ML estimates (not calculations)

Crystal  Symmetry  System  Theory  Remark  Result
Bi2Se3  Pnma  Ni on Se's site  an ML model of the study of a defect (r2SCAN+rVV10, against HSE06's band edges)  further charges may be stable  defect's formation energy in mid-gap, under the growth that favours it 1.22 eV
film of PbRe on amorphous ZrO2  -  -  ML-r2SCAN  a learned potential made the glass; this method failed a lab check  effective work function 4.19 eV
Si1−xGex (x = 0.21875)/Si0.28125Ge0.65625Sn0.0625, strained to Si0.25Ge0.75 (001)  -  -  ML-HSE06 + spin-orbit coupling  this method failed a lab check  electron barrier from the first layer into the second 0.52 eV
(100)-oriented Cd4Ta2O9 surface  Cc  from the bulk band edges  ML-r2SCAN  -  ionization potential 6.11 eV
β-(AlxGa1−x)2O3 (x = 0.625)/β-(AlxGa1−x)2O3 (x = 0.75), strained to β-Al0.25In0.25Ga1.5O3 (010)  -  -  an ML model of a dielectric-dependent hybrid + spin-orbit coupling  this method failed a lab check  electron barrier from the first layer into the second 0.17 eV
Fe11Al(BiO4)8  P-1  -  ML-r2SCAN+U  -  formation energy -1.56 eV per atom
amorphous Si86Mg14 oxynitride with 38% N  -  -  an ML model of a learned potential  -  density 2.65 g/cm³
a-Si0.72Zn0.28O0.607N0.742  -  -  ML-r2SCAN  a learned potential made the glass  static dielectric constant 8.4
(11-1)-oriented AuAsO4 surface  C2/c  from the bulk band edges  ML-r2SCAN  -  ionization potential 8.11 eV
Sm6WO12  R-3  Sm vacancy migration, ion charge: 3, path: the easiest  ML-r2SCAN on a learned potential's paths  -  migration barrier 2.63 eV
film of Zr3Ni on amorphous SiO2  -  -  ML-r2SCAN  a learned potential made the glass  unrelaxed work of separation 2.88 J/m²
Ba2NdFeO6  Fm-3m  -  ML-r2SCAN+U  -  mean electron effective mass 1.05 electron masses